Surrogate-model predictions for possibly hypothetical materials.

When Cr1 S1 Sb1 (space group P213) (calculated at 300 K) is calculated with ML-r2SCAN meta-GGA, the κ_lat without phonon-isotope scattering is 14.5 W/mK.

We ran ML-r2SCAN meta-GGA on F2 H3 N2 O3 V1 (space group P-1) (calculated at 300 K) and found that its κ_lat without phonon-isotope scattering is 1.97 W/mK.

We ran ML-r2SCAN meta-GGA on Al1 N3 Si1 Sr1 (space group P21) (calculated at 300 K) and found that its κ_lat without phonon-isotope scattering is 19.0 W/mK.

We ran ML-r2SCAN meta-GGA on O5 Se1 Y2 (space group P21/c) (temperature: 300) and found that its Tr(κL)/3 of the isotopically pure material at 300 K (BTE, r2SCAN functional) is 2.72 W/mK.

We ran ML-r2SCAN+U on Cr1 O7 P2 Sr1 (space group P21/c) (calculated at 300 K) and found that its κ_lat without phonon-isotope scattering is 2.41 W/mK.

We ran ML-r2SCAN+U on B2 Ge1 Mn1 O6 (space group R-3) (calculated at 300 K) and found that its κ_lat without phonon-isotope scattering is 13.4 W/mK.

We ran ML-r2SCAN meta-GGA on Al5 Cu9 Ge3 S21 Y2 (space group P-1) (temperature: 300) and found that its Tr(κL)/3 of the isotopically pure material at 300 K (BTE, r2SCAN functional) is 1.08 W/mK.

We ran ML-r2SCAN meta-GGA on CsLaO2 (space group P63/mmc) (at 300 K) and found that its κ_lat without phonon-isotope scattering is 4.0 W/mK.

When Al1 C1 O5 Y1 (space group Pbam) (calculated at 300 K) is calculated with ML-r2SCAN meta-GGA, the κ_lat without phonon-isotope scattering is 7.4 W/mK.

When Ba1 F7 Mo1 Zn1 (space group P21/c) (calculated at 300 K) is calculated with ML-r2SCAN+rVV10, the κ_lat without phonon-isotope scattering is 1.34 W/mK.

We ran ML-r2SCAN meta-GGA on La1 O2 Rb1 (space group R-3m) (calculated at 300 K) and found that its κ_lat without phonon-isotope scattering is 4.3 W/mK.

When As1 Na1 Zn1 (space group P4/nmm) (calculated at 300 K) is calculated with ML-r2SCAN meta-GGA, the κ_lat without phonon-isotope scattering is 2.57 W/mK.